Task: estimate the ML-DFT-r2SCAN result for Fe8RuS8 in No. 225.
Answer: total density of states (TDOS) at EF 0.420 per eV per atom

Q: What does ML-r²SCAN+U+rVV10 give for Si2NiMo3O14 in No. 63?
A: The largest site-resolved magnetic moment is 1.71 μB.

Q: What does ML-DFT-r2SCAN give for HfZrTiIn in No. 129?
A: The color coordinate L* is 79.5.

Task: estimate the ML-DFT-r2SCAN result for Ca3La2SnAu3 in No. 148.
Answer: ε′(633 nm) -4.0

Q: What does ML-r²SCAN+U+rVV10 give for Mn5V2Sn2Bi2O18 in C2/m?
A: The estimated smallest direct band-gap energy Eg,dir is 1.29 eV.

Q: What does ML-r²SCAN+rVV10 give for La8H11PO7 in P-1?
A: The elastic anisotropy index Aᵁ is 0.46.

Q: What does ML-r²SCAN+rVV10 give for NaLa3GeTe3 in No. 221?
A: The Fermi velocity vF (rms) is 3.74 ×10⁵ m/s.

Task: estimate the ML-r²SCAN+U result for MnRuF6 in No. 148.
Answer: electron m* (∥ c) 13.7 mₑ

Task: estimate the ML-DFT-r2SCAN result for YIr2Zn7 in No. 139.
Answer: reflectance dip wavelength 446 nm

Q: What does ML-r²SCAN+rVV10 give for potassium bismuth disulfide in No. 166?
A: The elastic constant C13 is 27 GPa.

Task: estimate the ML-DFT-r2SCAN result for Hf2Mg24Zn4Ni3Au6 in No. 12.
Answer: ρλ product along the least favorable axis 27.6 ×10⁻¹⁶ Ω m²

Q: What does ML-DFT-r2SCAN give for La2Sc3Zn7Co4Cu in No. 8?
A: The plasmonic figure of merit −ε′/ε″ at 633 nm is 0.14.

Q: What does ML-DFT-r2SCAN give for VRhSn5 in P4/mmm?
A: The highest plasma frequency ωp in any direction is 3.54 eV.

Task: estimate the ML-r²SCAN+D4 result for Bi2TeS2 in No. 166.
Answer: cell volume per atom 29.6 Å3/atom

Task: estimate the ML-DFT-r2SCAN result for La3Zn4Ag5P7Au3 in No. 166.
Answer: reflectance (λ = 550 nm) 44.9 %

Task: estimate the ML-DFT-HSE06 result for antisite Se on the P sublattice in CuZn2PSe2 in No. 119 (remark: further charges may be stable).
Answer: (+/0) defect level below the bottom of the conduction band 0.26 eV